Estimated by a model fitted to DFT

cuprite Cu2O, Br_int^-1 by ML-predicted r2SCAN -> migration barrier 0.27 eV
In2O3, interstitial Ge carrying total charge +2, bixbyite by estimated r2SCAN -> kinetic barrier to long-range diffusion 1.27 eV
ZrO2 [P42/nmc], Ag atom at an interstitial site in charge state +1, tetragonal by ML-r2SCAN -> migration barrier 1.09 eV
GeO2 [P3121], Cr on interstitial sites carrying total charge 0, α-quartz by surrogate HSE06 -> diffusion barrier 0.99 eV
SiC [F-43m], Sc(Si) diffusing via V(Si) in the 0 charge state, 3C by ML-r2SCAN -> migration barrier 5.18 eV
Al2O3 [C2/m], migration of interstitial chromium, θ-phase, charge +1 by surrogate r2SCAN -> migration barrier 0.42 eV
SnO2 [P42/mnm], Sb migration by the interstitial mechanism, rutile, charge +1 by ML-predicted r2SCAN -> long-range migration barrier 0.81 eV
monoclinic HfO2, Y substituting Hf and migrating via a Hf vacancy in the -5 charge state by ML-predicted r2SCAN -> migration enthalpy 2.66 eV
NiSi2, B on Ni moving with a neighbouring V_Ni, fluorite-type by ML-r2SCAN -> energy barrier for diffusion (excluding formation) 2.52 eV
rutile TiO2, Ru on interstitial sites, q = +3 by ML-r2SCAN -> migration barrier 1.96 eV